Compound & Symmetry & Theory & Width of the largest phonon bandgap [cm-1] \\
\hline
BaCa$_5$Se$_6$ & C2/m & ML-r2SCAN+rVV10 & 0 \\
Al$_4$Sb$_3$As & I$\bar{4}$2m & ML-r2SCAN+rVV10 & 93 \\
BaSrNi$_2$Bi$_4$O$_{10}$ & Immm & ML-r2SCAN+U & 6 \\
Mg$_2$YTaO$_6$ & P4/mbm & ML-DFT (r2SCAN) & 38 \\
Ta2VN5 & P21/c & ML-r2SCAN+rVV10 & 26 \\
Mg$_2$Sc$_3$CrO$_8$ & R$\bar{3}$m & ML-r2SCAN+U & 6 \\
LiLuP4O12 & C2/c & ML-DFT (r2SCAN) & 94 \\
Ba$_2$B$_2$O$_5$ (barium pyroborate) & P2$_1$2$_1$2$_1$ & ML-DFT (r2SCAN) & 226 \\
YCu3Ga2 & P6/mmm & ML-DFT (r2SCAN) & 2 \\
C16H16ClNO2S & P-1 & ML-DFT (r2SCAN) & 1316 \\
Cu$_3$Al$_2$S$_6$ & R3 & ML-DFT (r2SCAN) & 58 \\
NaGaSeTe & I$\bar{4}$c2 & ML-DFT (r2SCAN) & 14 \\
MgWF6 & R-3 & ML-r2SCAN+U & 49 \\
ScHf$_6$C$_8$ & Fm$\bar{3}$m & ML-DFT (r2SCAN) & 109 \\
Zr$_7$O$_{13}$(TeO$_3$) & P1 & ML-DFT (r2SCAN) & 8 \\
RbGeClO$_6$ & R3 & ML-DFT (r2SCAN) & 132 \\
PMnGeS$_4$ & Imma & ML-DFT (r2SCAN) & 7 \\
AgZnFeF6 & P-31c & ML-r2SCAN+U & 19 \\
ZnMoF$_6$ & R$\bar{3}$ & ML-r2SCAN+U & 37 \\
BaPdO$_2$ & C2/m & ML-DFT (r2SCAN) & 48 \\
Zn$_4$Te$_3$S & P$\bar{4}$3m & ML-DFT (r2SCAN) & 42 \\
Pu$_4$Zn$_3$GaNi$_8$ & Pmc2$_1$ & ML-DFT (r2SCAN) & 3 \\
La2ThScNi2 & Pmm2 & ML-DFT (r2SCAN) & 6 \\
Dy3SZn & Pm-3m & ML-DFT (r2SCAN) & 104 \\